At the ML-r2SCAN+U level, Pu2Te4O11Cl2 in P-1 shows an energy of the next same-spin conduction band above the lowest conduction band of 0.02 eV.

At the ML-r2SCAN+U+rVV10 level, Rb2MnSnCl6 in Fm-3m shows an energy of the next same-spin conduction band above the lowest conduction band of 0.32 eV.

At the ML-r²SCAN level, CuTa4O11 in Cm shows an energy of the next same-spin conduction band above the lowest conduction band of 1.37 eV.

At the ML-r2SCAN+U level, Mg4Al4V3PO16 in Imma shows an energy of the next same-spin conduction band above the lowest conduction band of 0.02 eV.

At the ML-r2SCAN+rVV10 level, TlIn2NpCl6 in C2/m shows an energy of the next same-spin conduction band above the lowest conduction band of 0.06 eV.

According to ML-r2SCAN+rVV10, Tl2IrS6 in P-1 has an energy of the next same-spin conduction band above the lowest conduction band of 0.30 eV.

At the ML-r²SCAN level, Gd2Y2Be3SiO11 in Cm shows an energy of the next same-spin conduction band above the lowest conduction band of 0.02 eV.

According to ML-r2SCAN+U, Co4B6O13 in I-43m has an energy of the next same-spin conduction band above the lowest conduction band of 0.05 eV.

According to ML-r2SCAN+U, CoGaTeO6 in C2/c has an energy of the next same-spin conduction band above the lowest conduction band of 0.01 eV.

At the ML-r2SCAN+U level, Hf3V2O9 in C2/c shows an energy of the next same-spin conduction band above the lowest conduction band of 0.03 eV.

According to ML-r²SCAN, LaVO4 in I41/amd has an energy of the next same-spin conduction band above the lowest conduction band of 0.33 eV.

At the ML-r2SCAN+U level, Sc6Mn8VO27 in P1 shows an energy of the next same-spin conduction band above the lowest conduction band of 0.06 eV.

At the ML-r2SCAN+rVV10 level, Rb3Sr2USe6 in C2/m shows an energy of the next same-spin conduction band above the lowest conduction band of 0.00 eV.

According to ML-r2SCAN+U, BaSrFeWO6 in P-1 has an energy of the next same-spin conduction band above the lowest conduction band of 0.03 eV.

At the ML-r2SCAN+U level, Cu2HgO4 in I41/a shows an energy of the next same-spin conduction band above the lowest conduction band of 0.26 eV.

According to ML-r2SCAN+U, MnTaNbO6 in P42nm has an energy of the next same-spin conduction band above the lowest conduction band of 0.02 eV.

At the ML-r2SCAN+U level, CaLaMnPbO6 in P1 shows an energy of the next same-spin conduction band above the lowest conduction band of 0.70 eV.

At the ML-r2SCAN+U level, NaCs2CrF6 in P21/c shows an energy of the next same-spin conduction band above the lowest conduction band of 0.00 eV.

At the ML-r2SCAN+U level, CoGaCr2O6 in R3 shows an energy of the next same-spin conduction band above the lowest conduction band of 0.13 eV.

According to ML-r2SCAN+U, Ca4Cr3O10 in I4/mmm has an energy of the next same-spin conduction band above the lowest conduction band of 0.00 eV.

According to ML-r2SCAN+rVV10, AgNpH2F8 in P-1 has an energy of the next same-spin conduction band above the lowest conduction band of 0.09 eV.

According to ML-r2SCAN+rVV10, Cs2PaUS6 in Fm-3m has an energy of the next same-spin conduction band above the lowest conduction band of 0.01 eV.

At the ML-r2SCAN+rVV10 level, C9H11ClCuBr6 in Pmn21 shows an energy of the next same-spin conduction band above the lowest conduction band of 0.01 eV.

At the ML-r²SCAN level, Nb2Ni3Se8 in Pbam shows an energy of the next same-spin conduction band above the lowest conduction band of 0.03 eV.

According to ML-r²SCAN, Co2Nb2O7 in C2/m has an energy of the next same-spin conduction band above the lowest conduction band of 0.08 eV.

According to ML-r²SCAN, Li4SrCu3F12 in Im-3 has an energy of the next same-spin conduction band above the lowest conduction band of 0.01 eV.

According to ML-r2SCAN+U+rVV10, V2I3F3 in Pm has an energy of the next same-spin conduction band above the lowest conduction band of 0.05 eV.

At the ML-r2SCAN+U level, AgNiPdF5 in Imma shows an energy of the next same-spin conduction band above the lowest conduction band of 0.31 eV.

According to ML-r2SCAN+U, ZnCrSF5 in P1 has an energy of the next same-spin conduction band above the lowest conduction band of 0.34 eV.

According to ML-r2SCAN+U, Sr5Cr5O14 in C2/m has an energy of the next same-spin conduction band above the lowest conduction band of 0.08 eV.

According to ML-r²SCAN, Y3NiAsS7 in P1 has an energy of the next same-spin conduction band above the lowest conduction band of 0.11 eV.

According to ML-r2SCAN+rVV10, K3USe4 in P2/c has an energy of the next same-spin conduction band above the lowest conduction band of 0.00 eV.